Surrogate-model predictions

When FeSn(20-21) on α-W(110) is calculated with ML-estimated r2SCAN+rVV10, the work of separation per unit area is 3.4 J/m².
When GaAs(110) on InGaP2(100) [zincblende (110)] is calculated with ML-estimated r2SCAN+rVV10, the work of separation per unit area is 1.81 J/m².
When Fm-3m Pb(100) on I4/m Nb5Se4(110) is calculated with ML-estimated r2SCAN+rVV10, the work of separation per unit area is 0.85 J/m².
When P63/mmc Tm(0001) on Pnma GaO2H(100) is calculated with ML-estimated r2SCAN+rVV10 (remark: this method failed a lab check: work of separation), the work of separation per unit area is 2.73 J/m².
We ran ML-estimated r2SCAN+rVV10 on Pnma Nb2C(100) on R-3c NaNO3(10-14) (remark: this method failed a lab check: work of separation) and found that its work of separation per unit area is 2.29 J/m².
When NaI(100) on RbAlF4(001) is calculated with ML-estimated r2SCAN+rVV10, the work of separation per unit area is 0.14 J/m².
We ran ML-estimated r2SCAN+rVV10 on ScB2(10-11) on FeAl6(100) and found that its work of separation per unit area is 2.76 J/m².
We ran ML-estimated r2SCAN+rVV10 on I4/mcm Fe2B(101) on R-3m GaGeTe(0001) (remark: this method failed a lab check: work of separation) and found that its work of separation per unit area is 0.49 J/m².
When TbHg(110) on Fe3C(010) is calculated with ML-estimated r2SCAN+rVV10, the work of separation per unit area is 3.16 J/m².
When Pm-3m Ba3SnO(100) on R-3m RbLaO2(10-14) is calculated with ML-estimated r2SCAN+rVV10 (remark: this method failed a lab check: work of separation), the work of separation per unit area is 0.85 J/m².
We ran ML-estimated r2SCAN+rVV10 on Pnma SrRuO3(010) on Pnma Cr3C2(001) and found that its work of separation per unit area is 4.98 J/m².
We ran ML-estimated r2SCAN+rVV10 on Fm-3m Fe3Si(111) on I4/mmm La2O2Te(101) (remark: this method failed a lab check: work of separation) and found that its work of separation per unit area is 1.63 J/m².
When Fm-3m Cu(100) on Fm-3m Rb2O(111) is calculated with ML-estimated r2SCAN+rVV10 (remark: this method failed a lab check: work of separation), the work of separation per unit area is 0.53 J/m².
When hexagonal Co(10-10) on LaCuO2(11-20) is calculated with ML-estimated r2SCAN+rVV10 (remark: this method failed a lab check: work of separation), the work of separation per unit area is 1.2 J/m².
When Nb3Sn(100) on SbI3(0001) is calculated with ML-estimated r2SCAN+rVV10 (remark: this method failed a lab check: work of separation), the work of separation per unit area is 1.51 J/m².
We ran ML-estimated r2SCAN+rVV10 on Ru(0001) on PdGe(111) and found that its work of separation per unit area is 3.64 J/m².
We ran ML-estimated r2SCAN+rVV10 on Fm-3m Ca(111) on Fd-3m MgCu2(110) and found that its work of separation per unit area is 2.17 J/m².
We ran ML-estimated r2SCAN+rVV10 on ZrW2(110) on LaMg2(110) and found that its work of separation per unit area is 3.29 J/m².
When SrPd2(100) on Li2Te(111) is calculated with ML-estimated r2SCAN+rVV10 (remark: this method failed a lab check: work of separation), the work of separation per unit area is 1.03 J/m².
When RbTbSe2(11-20) on CaS(100) is calculated with ML-estimated r2SCAN+rVV10, the work of separation per unit area is 0.55 J/m².
When Pnma Sb2Se3(100) on I-42d CuInSe2(110) is calculated with ML-estimated r2SCAN+rVV10, the work of separation per unit area is 0.32 J/m².
We ran ML-estimated r2SCAN+rVV10 on P-3m1 SrZn2P2(0001) on P-3m1 MgI2(0001) and found that its work of separation per unit area is 0.32 J/m².
When Ba3SnO(111) on Co2Si(100) is calculated with ML-estimated r2SCAN+rVV10, the work of separation per unit area is 2.53 J/m².
We ran ML-estimated r2SCAN+rVV10 on I4/mcm Mo2B(001) on P4/mbm V3B2(201) and found that its work of separation per unit area is 5.65 J/m².
When MoC(11-20) on Si2N2O(010) is calculated with ML-estimated r2SCAN+rVV10 (remark: this method failed a lab check: work of separation), the work of separation per unit area is 3.54 J/m².
We ran ML-estimated r2SCAN+rVV10 on CaHI(001) on ilmenite-type CaSnO3(10-14) and found that its work of separation per unit area is 0.28 J/m².
When FeNi(100) on Cr3Si(100) is calculated with ML-estimated r2SCAN+rVV10, the work of separation per unit area is 4.98 J/m².
We ran ML-estimated r2SCAN+rVV10 on P63/mmc Ta2GaC(0001) on F-43m AgI(111)B (remark: this method failed a lab check: work of separation) and found that its work of separation per unit area is 2.11 J/m².
We ran ML-estimated r2SCAN+rVV10 on fcc Co(100) on ZrS3(001) (remark: this method failed a lab check: work of separation) and found that its work of separation per unit area is 2.1 J/m².
We ran ML-estimated r2SCAN+rVV10 on AuSn(10-11) on Nb3Sn(111) and found that its work of separation per unit area is 2.94 J/m².
We ran ML-estimated r2SCAN+rVV10 on I4/mmm La2BiO2(101) on Pnma ZrPtGe(100) and found that its work of separation per unit area is 2.75 J/m².
We ran ML-estimated r2SCAN+rVV10 on Nb(110) on CuBS2(101) (remark: this method failed a lab check: work of separation) and found that its work of separation per unit area is 2.8 J/m².